Machine-learning estimates, not calculations

Q: What does surrogate r2SCAN+rVV10 give for a monoclinic BiVO4(110)/BiCuS2(001) stack?
A: The work of interfacial separation is 0.4 J/m2.

Task: estimate the surrogate r2SCAN+rVV10 result for a MgB9N(0001)/MoSe2(0001) stack.
Answer: work of interfacial separation 0.5 J/m2

Q: What does surrogate r2SCAN+rVV10 give for Pm-3m KZnF3(110) on P4/nmm LaOF(100)?
A: The work of interfacial separation is 0.8 J/m2.

Task: estimate the surrogate r2SCAN+rVV10 result for Y(0001) on Mo-terminated SrMoO3(001) (remark: this method has passed no lab check, and failed one on pairs that react).
Answer: work of separation (WoS) 2.8 J/m2

Task: estimate the surrogate r2SCAN+rVV10 result for a Pt2Si(112)/TiO(201) stack.
Answer: work of interfacial separation 2.9 J/m2

Task: estimate the surrogate r2SCAN+rVV10 result for P-4m2 InGaAs2(100) [zincblende (110)] on F-43m CdS(110).
Answer: work of interfacial separation 1.3 J/m2

Task: estimate the surrogate r2SCAN+rVV10 result for a Cu3Sn(100)/ErMg(111) stack.
Answer: work of interfacial separation 2.6 J/m2

Task: estimate the surrogate r2SCAN+rVV10 result for I4/m Ti5Te4(110) on P-3m1 TiS2(0001) (remark: this method failed a lab check: work of separation).
Answer: work of interfacial separation 0.7 J/m2

Task: estimate the surrogate r2SCAN+rVV10 result for a Ni3Si(111)/CaIn2P2(0001) stack (remark: this method failed a lab check: work of separation).
Answer: work of interfacial separation 2.4 J/m2

Task: estimate the surrogate r2SCAN+rVV10 result for a TaN(10-11) (P-6m2)/Pt2Si(101) stack.
Answer: work of interfacial separation 3.7 J/m2

Task: estimate the surrogate r2SCAN+rVV10 result for a NbGe2(0001)/In(110) stack.
Answer: work of interfacial separation 1.7 J/m2

Q: What does surrogate r2SCAN+rVV10 give for a ZrGe(001)/trigonal La2O3(0001) stack (remark: this method failed a lab check: work of separation)?
A: The work of interfacial separation is 1.7 J/m2.

Task: estimate the surrogate r2SCAN+rVV10 result for a K(110)/Y2C(10-14) stack.
Answer: work of interfacial separation 0.5 J/m2

Task: estimate the surrogate r2SCAN+rVV10 result for Ag(111) on RhSi(001) (remark: this method has passed no lab check, and failed one on pairs that react).
Answer: work of separation (WoS) 2.1 J/m2

Q: What does surrogate r2SCAN+rVV10 give for a K2PdCl6(111)/SrGa2Te4(010) stack?
A: The work of interfacial separation is 0.5 J/m2.

Task: estimate the surrogate r2SCAN+rVV10 result for a NiB(010)/hexagonal MoTe2(0001) stack (remark: this method failed a lab check: work of separation).
Answer: work of interfacial separation 1 J/m2